Estimates, from a fitted model

# ML-estimated forbidden gap [eV]; ML-estimated enthalpy of formation ΔH_f [eV/atom]; ML-estimated heat conductivity [W/(m K)]; ML-estimated high-frequency dielectric constant; ML-estimated melting point [K]
In1.62Sb0.38O3: 3.33 -1.80 3.32 4.41 1695
CuIn0.15Ga0.85Te1.88Se0.12 [I-42d]: 1.23 -0.37 3.21 9.6 1059
Cs2Pt0.8Sn0.2I6: 1.27 -0.94 0.456 5.1 758
Cd2S4Sn: 2.17 -0.66 1.44 5.9 1187
H8C2O5: 7.34 -0.93 2.59 2.19 352
ClSbSe: 1.96 -0.56 1.10 8.3 664
As2Cd2S5: 2.24 -0.40 1.06 7.0 868
AgNaS2Zn: 2.41 -0.81 0.86 5.2 1111
K1.94Rb0.06PdBr4 [P4/mmm]: 1.74 -1.40 0.98 2.97 734
AlO2SeY [Cmc2_1]: 3.57 -3.08 5.3 4.54 1827
Ga1.88In0.12Se3: 2.26 -0.81 1.49 6.6 1234
GeO3Zn: 4.75 -1.94 7.2 3.76 1595
Mg0.86Zn0.14S: 4.58 -1.62 2.78 5.1 1695
RbVCu2Se0.25S3.75: 1.40 -0.87 1.12 5.7 1115
Ga2GeMgP4: 2.13 -0.44 18.8 8.8 1399
BaCu2Sn0.4Ge0.6S4 [I-42m]: 2.23 -0.96 0.88 6.0 1223